Approximate values from a learned model for materials that may not exist (not simulated directly):

Calculations on In0.1875Ga0.8125As0.25Sb0.75/AlSb, strained to In0.75Ga0.25As (001) with ML-HSE06 with spin–orbit coupling (remark: this method failed a lab check) yield a valence band offset (In0.1875Ga0.8125As0.25Sb0.75 relative to AlSb) of 0.31 eV. With ML-HSE06 with spin–orbit coupling, we obtain for In0.8125Ga0.1875As0.6875P0.3125/InPSb (Sb content 31.25%), strained to GaAs (001) (remark: this method failed a lab check) a valence band offset (In0.8125Ga0.1875As0.6875P0.3125 relative to InP0.6875Sb0.3125) of -0.43 eV. Calculations on Ge/In0.4375Al0.5Ga0.0625Sb, strained to InP (001) with ML-HSE06 with spin–orbit coupling (remark: this method failed a lab check) yield a valence band offset (Ge relative to In0.4375Al0.5Ga0.0625Sb) of -0.05 eV. With ML-HSE06 with spin–orbit coupling, we obtain for AlAsSb (Sb content 56.25%)/ZnSTe (Te content 37.5%), strained to GaAs (110) (remark: this method failed a lab check) a valence band offset (AlAs0.4375Sb0.5625 relative to ZnS0.625Te0.375) of 0.98 eV. Calculations on CdSe/CdS0.3125Te0.6875 on CdTe(001) with ML-HSE06 with spin–orbit coupling (remark: this method failed a lab check) yield a valence band offset (CdSe relative to CdS0.3125Te0.6875) of -0.32 eV. Calculations on Hg0.25Mg0.75Se0.75Te0.25/Cd0.1875Mg0.8125Se on GaSb(110) with ML-HSE06 with spin–orbit coupling (remark: this method failed a lab check) yield a valence band offset (Hg0.25Mg0.75Se0.75Te0.25 relative to Cd0.1875Mg0.8125Se) of 0.61 eV. Calculations on In0.6875Ga0.3125As/Hg0.6875Mg0.3125Se on InP(001) with ML-HSE06 with spin–orbit coupling (remark: this method failed a lab check) yield a valence band offset (In0.6875Ga0.3125As relative to Hg0.6875Mg0.3125Se) of 0.46 eV. Calculations on InAlAs (In content 18.75%)/InP, strained to Si0.6875Ge0.3125 (001) with ML-HSE06 with spin–orbit coupling (remark: this method failed a lab check) yield a valence band offset (In0.1875Al0.8125As relative to InP) of -0.05 eV. Calculations on Mg0.1875Hg0.0625Zn0.75O/AlGaN (Al content 50%), strained to Al0.25Ga0.75N (0001) with ML-HSE06 with spin–orbit coupling (remark: this method failed a lab check) yield a valence band offset (Mg0.1875Hg0.0625Zn0.75O relative to Al0.5Ga0.5N) of 0.36 eV. Calculations on AlGaAs (Al content 37.5%)/SiGe (Ge content 71.875%), strained to Si (110) with ML-HSE06 with spin–orbit coupling (remark: this method failed a lab check) yield a valence band offset (Al0.375Ga0.625As relative to Si0.28125Ge0.71875) of -0.50 eV. With ML-HSE06 with spin–orbit coupling, we obtain for ZnCdTe (Zn content 6.25%)/HgMgTe (Hg content 31.25%), strained to Zn0.1875Cd0.8125Te (001) (remark: this method failed a lab check) a valence band offset (Zn0.0625Cd0.9375Te relative to Hg0.3125Mg0.6875Te) of 0.28 eV. Calculations on MgTe/Zn0.375Cd0.5625Mg0.0625Te, strained to Zn0.0625Mg0.9375Te (001) with ML-HSE06 with spin–orbit coupling (remark: this method failed a lab check) yield a valence band offset (MgTe relative to Zn0.375Cd0.5625Mg0.0625Te) of -0.72 eV. Calculations on Ge/Al0.6875Ga0.3125As0.6875Sb0.3125 on GaAs(001) with ML-HSE06 with spin–orbit coupling (remark: this method failed a lab check) yield a valence band offset (Ge relative to Al0.6875Ga0.3125As0.6875Sb0.3125) of 0.48 eV. With ML-HSE06 with spin–orbit coupling, we obtain for AlGaSb (Al content 12.5%)/In0.5Ga0.5As0.625Sb0.375, strained to AlSb (001) (remark: this method failed a lab check) a valence band offset (Al0.125Ga0.875Sb relative to In0.5Ga0.5As0.625Sb0.375) of 0.15 eV. With ML-HSE06 with spin–orbit coupling, we obtain for In0.125Al0.8125Ga0.0625Sb/AlAs0.375Sb0.625 on GaSb(001) (remark: this method failed a lab check) a valence band offset (In0.125Al0.8125Ga0.0625Sb relative to AlAs0.375Sb0.625) of 0.26 eV. Calculations on GaSb/In0.375Al0.25Ga0.375As0.25Sb0.75, strained to GaSb (001) with ML-HSE06 with spin–orbit coupling (remark: this method failed a lab check) yield a valence band offset (GaSb relative to In0.375Al0.25Ga0.375As0.25Sb0.75) of 0.17 eV. Calculations on HgMgSe (Hg content 62.5%)/In0.8125Al0.0625Ga0.125As0.5P0.5, strained to InAs (001) with ML-HSE06 with spin–orbit coupling (remark: this method failed a lab check) yield a valence band offset (Hg0.625Mg0.375Se relative to In0.8125Al0.0625Ga0.125As0.5P0.5) of -0.47 eV. Calculations on InAs/Cd0.1875Mg0.8125S0.5625Se0.4375, strained to Zn0.625Cd0.375Se (001) with ML-HSE06 with spin–orbit coupling (remark: this method failed a lab check) yield a valence band offset (InAs relative to Cd0.1875Mg0.8125S0.5625Se0.4375) of 1.99 eV. With ML-HSE06 with spin–orbit coupling, we obtain for AlAsSb (Sb content 25%)/SiGe (Ge content 93.75%), strained to Si0.5Ge0.5 (110) (remark: this method failed a lab check) a valence band offset (AlAs0.75Sb0.25 relative to Si0.0625Ge0.9375) of -0.69 eV. Calculations on In0.25Ga0.75As0.1875Sb0.8125/In0.0625Al0.9375As on GaP0.5Sb0.5(001) with ML-HSE06 with spin–orbit coupling (remark: this method failed a lab check) yield a valence band offset (In0.25Ga0.75As0.1875Sb0.8125 relative to In0.0625Al0.9375As) of 1.40 eV. With ML-HSE06 with spin–orbit coupling, we obtain for AlAsSb (Sb content 62.5%)/InGaAs (In content 93.75%), strained to Al0.8125Ga0.1875Sb (001) (remark: this method failed a lab check) a valence band offset (AlAs0.375Sb0.625 relative to In0.9375Ga0.0625As) of 0.04 eV. With ML-HSE06 with spin–orbit coupling, we obtain for Al0.375Ga0.625As0.8125Sb0.1875/Al0.6875Ga0.3125P0.1875Sb0.8125 on InAs(001) (remark: this method failed a lab check) a valence band offset (Al0.375Ga0.625As0.8125Sb0.1875 relative to Al0.6875Ga0.3125P0.1875Sb0.8125) of 0.02 eV. Calculations on GaSb/Zn0.875Mg0.125S0.375Te0.625, strained to InAs0.3125P0.6875 (110) with ML-HSE06 with spin–orbit coupling (remark: this method failed a lab check) yield a valence band offset (GaSb relative to Zn0.875Mg0.125S0.375Te0.625) of 1.28 eV. Calculations on In0.0625Ga0.9375As0.1875P0.8125/GaP, strained to GaP (110) with ML-HSE06 with spin–orbit coupling (remark: this method failed a lab check) yield a valence band offset (In0.0625Ga0.9375As0.1875P0.8125 relative to GaP) of 0.23 eV.